{"formula": "LuInSn", "sg": "P63/mmc, #194", "xc": "ML-r²SCAN", "worst-axis ρ_0λ [×10⁻¹⁶ Ω m²]": 28.4}
{"formula": "Sr2Rh4ZnGa3", "sg": "P-4m2, #115", "xc": "ML-r²SCAN", "worst-axis ρ_0λ [×10⁻¹⁶ Ω m²]": 36.3}
{"formula": "Ni19Sn12", "sg": "P4/mbm, #127", "xc": "ML-r²SCAN", "worst-axis ρ_0λ [×10⁻¹⁶ Ω m²]": 26.1}
{"formula": "PtAgSb4", "sg": "P21/c", "xc": "ML-r²SCAN", "worst-axis ρ_0λ [×10⁻¹⁶ Ω m²]": 20.9}